Surrogate-model predictions

When interstitial As diffusion in GeO2 (P42/mnm) (rutile, charge +5) is calculated with estimated r2SCAN, the kinetic barrier to long-range diffusion is 1.34 eV.
When a complex of Ba at a Hf site and Mn on the Hf site in monoclinic HfO2 is calculated with ML-estimated HSE06 (remark: shallow levels aren't counted), the -1/-2 charge-state transition energy above the VBM is 2 eV.
We ran estimated HSE06 on the In_Si-V_Si pair in 4H-SiC (P63mc) and found that its charge-conserving binding energy for In_Si(-1) + v_Si(-2) → In_Si–v_Si(-3) is -0.57 eV.
We ran surrogate HSE06 on S on Si's site next to interstitial vanadium (V, which isn't a vacancy) in diamond cubic Si (Fd-3m) and found that its complex binding energy (positive if bound) for (S_Si-vanadiumᵢ)× from S_Si× + vanadiumᵢ× is 1.65 eV.
We ran ML-estimated HSE06 on the Ag-on-Si substitution as a nearest neighbour of the K_Si substitutional defect in SiGe, ordered as zinc blende (the real alloy is random) and found that its binding energy of the pair in charge state -2 is 0.47 eV.
We ran estimated HSE06 on a P_O substitution paired with a K_i interstitial in crystalline InGaZnO4, with Ga and Zn ordered in rows (remark: shallow levels aren't counted) and found that its transition level above valence band (+4/+2) is 1.02 eV.
We ran ML-predicted HSE06 on a single C interstitial and N at a site normally held by O on neighbouring sites in bixbyite In2O3 and found that its binding energy (Fermi level at the conduction band's bottom) is 1.96 eV.
When the Cu_Zr-N_O pair in monoclinic ZrO2 is calculated with surrogate HSE06, the stabilization energy of the pair in Cu_Zr(-3) + N_O(-1) → Cu_Zr–N_O(-4) is -0.55 eV.
We ran ML-HSE06 on a Mg_Ga substitution next to interstitial Cl in β-Ga2O3 (C2/m) (remark: shallow levels aren't counted) and found that its -1/-2 thermodynamic level (from VBM) is 3.95 eV.
We ran estimated HSE06 on substitutional Be on the Al sublattice next to Ca substituting for Al in α-Al2O3 and found that its binding energy, neutral complex from neutral partners is 1.14 eV.
When a complex of substitutional W on the Al sublattice and interstitial H in 2H-AlN is calculated with surrogate HSE06, the neutral complex dissociation energy is 3 eV.
When As on Si's site next to Sr on Si's site in α-quartz SiO2 is calculated with ML-HSE06, the neutral complex dissociation energy is 3.89 eV.
We ran estimated r2SCAN on the 0 state of vacancy-mediated Zr_B (V_B partner) in BAs (F-43m) (zinc-blende) and found that its diffusion barrier is 4.04 eV.
When the Sr_Zr-Na_i pair in Hf0.5Zr0.5O2 in hafnia's polar orthorhombic form, with Hf and Zr in alternate (001) planes is calculated with ML-predicted HSE06, the pair binding energy for a Fermi level at the conduction band's bottom is 0.26 eV.
When Re on Sn's site next to S on O's site in alpha-SnO (P4/nmm) is calculated with ML-HSE06, the binding energy (attraction positive) for Re_Sn(+2) + S_O(0) → Re_Sn–S_O(+2) is 0.02 eV.
When the interstitial Pt atom in charge state 0 in BeO (wurtzite) is calculated with estimated r2SCAN, the long-range migration barrier is 1.04 eV.
When Mo on Zn's site next to a vacancy of Zn in wurtzite ZnO is calculated with surrogate HSE06 (remark: shallow levels aren't counted), the transition level above valence band (+1/0) is 1.48 eV.
We ran ML-predicted r2SCAN on Fe migration by the vacancy mechanism in GaAs (F-43m) (zinc-blende, on Ga's site, paired with a vacancy of Ga, charge -5) and found that its migration barrier is 1.9 eV.